Crystal & Space group & Functional & Result \\
\hline
Ba2Pd(OH)6 & P21/c & ML-r²SCAN and HSE06 & ε$_{inf}$ 3.15 \\
monoclinic LiVH$_8$C$_4$O$_{10}$ & C2/c & ML-r2SCAN & ε$_∞$ (r2SCAN) 2.66 \\
triclinic NaSnZr$_2$F$_{11}$ & P-1 & ML-r²SCAN and HSE06 & ε$_{inf}$ 2.51 \\
orthorhombic Ca$_2$Sc$_2$Nb$_6$N$_6$O$_{11}$ & Cmcm & ML-r²SCANh & ε$_{inf}$ 6.28 \\
orthorhombic Ba$_3$SiO & Imma & ML-r²SCAN and r²SCAN+rVV10 & ε$_{inf}$ 15.7 \\
triclinic Mn$_3$Cr$_2$V(PO$_4$)$_6$ & P1 & ML-r²SCAN+U and HSE06 & ε$_{inf}$ 3.65 \\
tetragonal MnAg$_2$Mo$_2$O$_8$ & I4$_1$22 & ML-HSE06 & ε$_{inf}$ 4.19 \\
orthorhombic LiLa$_4$NiO$_8$ & Cmmm & ML-r²SCAN+U and HSE06 & ε$_{inf}$ 4.71 \\
hexagonal InAl$_6$Sb$_7$ & P6$_3$ & ML-r2SCAN & ε$_∞$ (r2SCAN) 10.6 \\
triclinic Ba$_3$Ga$_4$O$_9$ & P-1 & ML-HSE06 & ε$_{inf}$ 3.08 \\
orthorhombic LiBiSe$_2$ & Cmme & ML-r2SCAN & ε$_∞$ (r2SCAN) 13.2 \\
orthorhombic BaLaON & Pca2$_1$ & ML-r2SCAN & ε$_{inf}$ 4.86 \\